# Predictions of a model fitted to DFT (not calculations)

Within ML-r2SCAN+rVV10 with HSE06 band edges, GeS2 (001) (P21/c) covered by Ru (10-10) (P63/mmc) (remark: this method failed a lab check) is found to have a barrier height ΦBn of 1.76 eV.
Within ML-r2SCAN+rVV10 with HSE06 band edges, P41212 Ti5Si4(101) on Pnnm InS(010), fit 2 (remark: this method failed a lab check) is found to have a barrier height ΦBn of 0.67 eV.
Within ML-r2SCAN+rVV10 with HSE06 band edges, Ge2Sb2Te5 (0001) (P-3m1) covered by HgIn (11-20) (R-3m) (remark: this method failed a lab check) is found to have a barrier height ΦBn of -0.10 eV.
Within ML-r2SCAN+rVV10 with HSE06 band edges, Ba3P4 (010) (Fdd2) covered by ZrSi2 (001) (Cmcm) (remark: this method failed a lab check) is found to have a barrier height ΦBn of 0.48 eV.